Machine-learning estimates, not calculations

Within ML-predicted r²SCAN+rVV10, a Pm-3m Pd3Sn (100)/C2/m Pt3Si (110) junction is found to have a work of separation of 3.47 J/m².
the Ce (001)/LaScO3 (100) interface was studied in ML-predicted r²SCAN+rVV10 (remark: this method failed a lab check: a work of adhesion's change between two substrates), where its work of separation equals 1.7 J/m².
Within ML-predicted r²SCAN+rVV10, an Ibam SiSe2 (100)/I4_122 CdAs2 (110) junction is found to have a work of separation of 0.32 J/m².
Within ML-predicted r²SCAN+rVV10, a P-3m1 SrMg2Bi2 (0001)/P-6m2 InSe (0001) junction is found to have a work of separation of 0.34 J/m².
Within ML-predicted r²SCAN+rVV10, a Pnma Pd3B (001)/I4/m Zr5Te4 (100) junction is found to have a work of separation of 1.51 J/m².
Within ML-predicted r²SCAN+rVV10, a P3m1 CuScS2 (11-20)/P2_1/m HfSe3 (001) junction is found to have a work of separation of 0.35 J/m².
Within ML-predicted r²SCAN+rVV10, P4/nmm LaOCl(001) on Pnnm OsP2(101) is found to have a work of separation of 0.7 J/m².
Within ML-predicted r²SCAN+rVV10, an I4/mmm ZrAl3 (101)/Pm-3m RuAl (110) junction is found to have a work of separation of 3.84 J/m².
a Pm-3m TiRe (111)/P6_3/mmc BN (0001) junction was studied in ML-predicted r²SCAN+rVV10 (remark: this method failed a lab check: work of separation), where its work of separation equals 0.9 J/m².
a P6_3/mmc Ti3AlC2 (0001)/Fm-3m Ir2P (100) junction was studied in ML-predicted r²SCAN+rVV10, where its work of separation equals 6.21 J/m².
Within ML-predicted r²SCAN+rVV10, an I4_1md TaAs (103)/Pnma Ni2Ge (100) junction is found to have a work of separation of 2.25 J/m².
a P4_32_12 SiO2 (101)/Fm-3m KF (100) junction was studied in ML-predicted r²SCAN+rVV10, where its work of separation equals 1 J/m².
Within ML-predicted r²SCAN+rVV10, Cmcm BaPd(010) on R-3m Ca2PI(10-14) (remark: this method failed a lab check: work of separation) is found to have a work of separation of 0.7 J/m².
Within ML-predicted r²SCAN+rVV10, an I4/mcm Fe2B (101)/P6_3/mmc Sr (10-11) junction is found to have a work of separation of 2.03 J/m².
Within ML-predicted r²SCAN+rVV10, a Fd-3m LuRh2 (111)/F-43m CdTe (111)B junction (remark: this method failed a lab check: work of separation) is found to have a work of separation of 2.16 J/m².
an I4_1/amd Sn (101)/Pnma ZrPtGe (001) junction was studied in ML-predicted r²SCAN+rVV10, where its work of separation equals 2.29 J/m².
a P6/mmm LaGa2 (10-12)/Pm-3m SrMg (110) junction was studied in ML-predicted r²SCAN+rVV10, where its work of separation equals 1.61 J/m².
Within ML-predicted r²SCAN+rVV10, a R-3m PtCoO2 (0001)/Pnma ThS2 (001) junction (remark: this method failed a lab check: work of separation) is found to have a work of separation of 3.26 J/m².
a Fd-3m PrPt2 (111)/P2_1/c La2SiO5 (010) junction was studied in ML-predicted r²SCAN+rVV10 (remark: this method failed a lab check: work of separation), where its work of separation equals 1.58 J/m².
an I4/mmm Pt2Si (101)/Fddd RuAl2 (001) junction was studied in ML-predicted r²SCAN+rVV10 (remark: this method failed a lab check: work of separation), where its work of separation equals 3.14 J/m².
Within ML-predicted r²SCAN+rVV10, a P-42_1m BaS3 (100)/Pnma Ca2GeO4 (101) junction is found to have a work of separation of 0.95 J/m².
Within ML-predicted r²SCAN+rVV10, an I4_1md NbP (103)/Cmcm TaB (001) junction is found to have a work of separation of 3.5 J/m².
I-43d Bi4Ge3O12(110) on F-43m ZnTe(110) was studied in ML-predicted r²SCAN+rVV10, where its work of separation equals 0.48 J/m².
a P-42_1c Pd4S (100)/R-3m Sr3V2O8 (01-12) junction was studied in ML-predicted r²SCAN+rVV10 (remark: this method failed a lab check: work of separation), where its work of separation equals 1.06 J/m².
Within ML-predicted r²SCAN+rVV10, P4132 Mo3Al2C(100) on Pm-3n Mo3Ga(110) is found to have a work of separation of 5 J/m².
Within ML-predicted r²SCAN+rVV10, a Pnma Co2Si (100)/Fm-3m ThN (100) junction is found to have a work of separation of 3.91 J/m².
Pm-3m FeNi3(110) on P63/mmc Ti(0001) was studied in ML-predicted r²SCAN+rVV10, where its work of separation equals 5.38 J/m².
Within ML-predicted r²SCAN+rVV10, an I4_1md TaAs (001)/I4/mcm Fe2B (001) junction is found to have a work of separation of 3.81 J/m².
a Pm-3m MgAu (110)/Fd-3m YRh2 (110) junction was studied in ML-predicted r²SCAN+rVV10, where its work of separation equals 2.65 J/m².
a P-6m2 LiPd (0001)/Fm-3m Ni (100) junction was studied in ML-predicted r²SCAN+rVV10, where its work of separation equals 3.52 J/m².
a P4_12_12 Ti5Si4 (101)/Pm-3m LaSn3 (100) junction was studied in ML-predicted r²SCAN+rVV10, where its work of separation equals 2.36 J/m².
Within ML-predicted r²SCAN+rVV10, a P6_3/mmc Tm (0001)/P6_322 Ni3N (10-11) junction is found to have a work of separation of 4.45 J/m².